Estimated by a model fitted to DFT

With surrogate r²SCAN+rVV10, we obtain for the L12 NbIr3(111)/tetragonal Sr3Ti2O7(001) interface (remark: this method failed a lab check: work of separation) a work of separation of 1.3 J/m².
Calculations on the L10 MnPt(110)/trigonal MgO2H2(0001) interface with surrogate r²SCAN+rVV10 (remark: this method failed a lab check: work of separation) yield a work of separation of 0.5 J/m².
With surrogate r²SCAN+rVV10, we obtain for HfC(001) (rock salt type) with a Sb(0001) overlayer (remark: this method has passed no lab check, and failed one on pairs that react) a work of separation of 0.8 J/m².
With surrogate r²SCAN+rVV10, we obtain for the orthorhombic VB(010)/L12 VIr3(100) interface a work of separation of 6.6 J/m².
With surrogate r²SCAN+rVV10, we obtain for the antifluorite Ir2P(100)/monoclinic Ni3Sn4(001) interface a work of separation of 3.7 J/m².
Calculations on the tetragonal MoO2(001)/tetragonal Ba4As2O(001) interface with surrogate r²SCAN+rVV10 (remark: this method failed a lab check: work of separation) yield a work of separation of 1.7 J/m².
Calculations on the hexagonal MnSb(10-11)/trigonal CaZn2As2(10-11) interface with surrogate r²SCAN+rVV10 (remark: this method failed a lab check: work of separation) yield a work of separation of 1 J/m².
With surrogate r²SCAN+rVV10, we obtain for the cubic CoSi(110)/cubic Mo3Si(110) interface a work of separation of 4.8 J/m².